Estimates, from a fitted model

Each compound, then its ML-estimated energy gap [eV]
Zn0.9K0.1F2 is 7.70
Na2Nd2Au2O7 is 2.28
LaSbN2O is 2.23
Ga0.31In1.69Se3 is 1.93
P2_1 MnP2O7 is 2.27
Tm3LuTl4S8 is 1.97
YbTlS2 is 1.73
CsZn2BBr2O3 is 5.95
Ag0.016Cu0.304Bi2Se3 is 0.66
Fm-3m PbTe0.6Se0.4 is 0.24
Ga1.9Al0.1O3 is 5.06
PrSb4NO12 is 3.35
C2/c SrCrGe2O6 is 2.83
Ba2PrInSe4.75S0.25 is 2.30
B4BrCl3O4 is 6.52
KLaZrO4 is 5.21
LaYFe2S6 is 0.69
K2Na14Pr3O14 is 3.69
Pbam KGeAsS5 is 2.35
Ga0.1In0.9P is 1.48
Cl2Hg4N4W is 2.30
V2Co3Se8 is 0.37
Al0.65Fe0.35N is 1.95
R-3m BaNb2V1.95Ta0.05O11 is 2.18